Machine-learning estimates for known or invented materials

At the ML model of a dielectric-dependent hybrid + SOC level, Sr0.5Ca0.5HfO3/BiSc0.75In0.25O3 on CaSnO3(001) (remark: this method failed a lab check) shows an electron barrier from the first layer into the second of -1.53 eV. According to an ML model of a dielectric-dependent hybrid + SOC, the junction between β-Al0.5In0.25Ga1.25O3 and β-Al1.25In0.5Ga0.25O3, pseudomorphic on β-Ga2O3(−201) (remark: this method failed a lab check) has an electron barrier from the first layer into the second of 0.36 eV. According to an ML model of a dielectric-dependent hybrid + SOC, the junction between LaGaO3 and NaNbO3, pseudomorphic on BiAl0.75Sc0.25O3(001) (remark: this method failed a lab check) has an electron barrier from the first layer into the second of -2.37 eV. According to an ML model of a dielectric-dependent hybrid + SOC, LaGaO3/Y0.5Bi0.5Al0.25Lu0.75O3 on KTaO3(001) (remark: this method failed a lab check) has an electron barrier from the first layer into the second of -0.20 eV.